Read every value below as a machine-learned estimate of what the stated method would give, not as a calculation or measurement. Some random noise has been added.

If you need the pairing energy (positive means attraction) for neutral defects for a Bi atom occupying a Hf lattice site neighboring Mn in an interstitial position in monoclinic HfO2, ML-HSE06 gives about 1.83 eV.
The ML-HSE06 number for the cluster binding energy (isolated neutral vacancy and dopants minus the neutral cluster) of a cluster of four P substituted next to a vacancy in diamond-cubic Ge (No. 227) is about 5.89 eV.
Note on a Ga–Al defect pair (Ga_Zn–Al_Zn) in zinc blende ZnS: binding energy (positive if they attract) (between neutral defects) with ML-HSE06 is 0.73 eV.
In the ML-r2SCAN description of interstitial hydrogen where La meets Si (111) (remark: an idealized interface), the interface segregation energy (lowest-energy interface site minus semiconductor bulk site) is about -2.10 eV.
Note on Ag (001) on WSi2 (001) (molybdenum disilicide type) with oxygen at an areal density of 10.8 nm^-2 between them (remark: this method has passed no lab check, and failed one on pairs that react): relaxed work of separation (impurity left on the energetically preferred surface) with ML-r2SCAN+rVV10 is 0.40 J m-2.
Within ML-r2SCAN, the impurity-modified work of separation for MgO (001) (rock salt type) covered first with an amount of fluorine equivalent to 0.56 ML and then with Y (0001) (remark: not checked against measurements) comes to 0.5 J m-2.
Question: For a complex of S-site Bi and S-site Cl in 2H-moly disulfide, what is the binding energy (positive if they attract) (between neutral defects) in ML-HSE06? Answer: 0.85 eV.
Property: solute segregation energy (energy with the dopant at its preferred interface site less that with it in the semiconductor); system: interstitial tantalum at an interface site in the Ni4B3/Si (100) stack (remark: an idealized interface); ML-r2SCAN value: about -3.6 eV.
Entry for an interface between ZrVSi and Si (100) containing the copper interstitial (remark: an idealized interface): ML-r2SCAN best-site segregation energy (interface minus semiconductor interior) = about -1.1 eV.
At the ML-HSE06 level, the interstitial trapping energy (energy before capture minus energy after, neutral charge states throughout) for an extra sulfur atom between lattice sites added to a complex of one vacancy and two Te on adjoining lattice sites in Si-I is 3.5 eV.
The ML-r2SCAN+rVV10 number for the work of separation after relaxation of the Mo (110)/HfO2 (101) (tetragonal zirconia structure) boundary decorated with zirconium at an areal density of 11.9 nm^-2 (remark: this method failed a lab check: a work of adhesion's change between two substrates) is about 2.11 J m-2.
Using ML-HSE06, we find that the pairing energy for neutral defects (positive if bound) for Mg at a substitutional site neighboring Cd at a substitutional site in diamond-cubic Ge (Fd-3m) is 1.10 eV.
What does ML-HSE06 give for the binding energy for neutral pair from neutral constituents (energy released on pairing) of a titanium interstitial defect adjacent to a manganese interstitial defect (Ti_i–Mn_i) in c-boron nitride? 2.6 eV.
Here the binding energy Eb for neutral defects (positive = bound) for interstitial Na next to interstitial W in zinc-blende SiGe (F-43m, an ordered alloy) is given by ML-HSE06 as 0.78 eV.
ML-r2SCAN predicts the work of separation for an overlayer of Ir (001) on YVO4 (100) (zircon type) with sulfur at a dose of 1.1e15 cm^-2 at the buried interface (remark: not checked against measurements) to be 0.11 J m-2.
